At the ML-r²SCAN level, Rh$_2$Ge on top of AlGaSb$_2$(001) shows an interface energy of 0.20 J/m². According to ML-r²SCAN+rVV10, FeScIrO$_6$(0001) (space group P$\bar{3}$1c) (from the bulk band edges) has an ionization potential of 7.15 eV. According to ML-r²SCAN, Zr$_3$TiN$_2$ (space group P$\bar{6}$m2) has a predicted band gap of 0.00 eV. According to ML-r²SCAN+rVV10, PdSe (space group R-3m) has a bulk modulus of 68 GPa. At the ML-HSE06+SOC level, the In$_{0.4375}$Ga$_{0.5625}$As$_{0.9375}$Sb$_{0.0625}$/AlSb$_{1-x}$P$_x$ (x = 0.25) heterojunction, pseudomorphic on In$_{0.0625}$Al$_{0.9375}$As(001) (remark: this method failed a lab check) shows a hole barrier from the first layer into the second of -0.10 eV. According to ML-r²SCAN+rVV10, Os(0001) on top of rhombohedral trifluoride-type AlF$_3$(01$\bar{1}$2) (remark: this method failed a lab check) has a work of separation of 0.46 J/m². According to ML-r²SCAN, SiNi2GeF12 (space group P-1) has a mean electron mass of 18.3 electron masses. According to ML-HSE06+SOC, the Hg$_{0.4375}$Zn$_{0.4375}$Cd$_{0.125}$Te/Hg$_{0.5}$Zn$_{0.0625}$Cd$_{0.4375}$Te heterojunction, pseudomorphic on CdTe(110) (remark: this method failed a lab check) has an electron barrier from the first layer into the second of -0.08 eV. At the ML model of a learned potential level, amorphous Si45Y40Al15 oxynitride with 21% N shows a density of 3.82 g/cm³. At the ML-r²SCAN level, Hf$_2$ZrAuN(112) (space group P4/mmm) shows a work function of 3.54 eV. According to ML-r²SCAN+rVV10, non-crystalline tantalum hafnium oxynitride (Ta$_{0.81}$Hf$_{0.19}$O$_{0.962}$N$_{0.962}$) (remark: a learned potential made the glass) has a formation energy of -2.23 eV/atom. According to ML-r²SCAN, Ca$_2$RuGeSi (space group C2/m) has a plasma frequency of 2.68 eV. According to ML-r²SCAN and r²SCAN+rVV10, CeTeSe$_4$ (space group C2/m) has a static permittivity of 36.4. According to ML-HSE, CsInSiO$_4$ (space group C222$_1$) has a static permittivity of 7.6. According to ML-r²SCAN with HSE06 band edges, Zr$_5$Pb$_3$ on top of Ge(111) (remark: this method failed a lab check) has an electron barrier of 0.52 eV. At the ML-r²SCAN+rVV10 with HSE06 band edges level, a TiRu(111) [Pm$\bar{3}$m]/MgV$_2$O$_6$(001) [C2/m] Schottky contact (remark: this method failed a lab check) shows an electron barrier of 0.54 eV. At the ML-r²SCAN level, Li$_7$Zn$_{14}$In$_7$Co$_4$Ir$_5$ (space group P4/mmm) shows an energy of formation of -0.21 eV per atom. According to ML-r²SCAN+rVV10, N$_2$H$_2$O$_4$ (space group P2$_1$/c) has a mean electron mass of 7.0 electron masses. At the ML-HSE level, Si$_{17}$C$_{18}$ (space group R3) shows an energy of formation of -0.18 eV per atom. According to ML-HSE06+SOC, the Hg$_{0.3125}$Zn$_{0.4375}$Cd$_{0.25}$S/Zn$_x$Cd$_{1-x}$Se (x = 0.9375) heterojunction, pseudomorphic on GaAs(001) (remark: this method failed a lab check) has an electron barrier from the first layer into the second of 0.81 eV. According to ML-r²SCAN, NaNiSbO$_4$ (space group R$\bar{3}$m) has a bulk modulus of 80 GPa. According to ML-r²SCAN, LiGa6Si (space group Cmce) (at 300 K) has an isotopically pure lattice thermal conductivity of 2.77 W/(m K). At the ML-r²SCAN level, Sc$_4$BiP$_3$(10$\bar{1}$0) (space group P6$_3$/mmc) shows a work function of 4.21 eV. At the ML-r²SCAN+rVV10 level, a film of Ta(110) [Im$\bar{3}$m] on Ta$_4$N$_5$(001) [I4/m] (remark: this method failed a lab check) shows a work of separation of 3.59 J/m².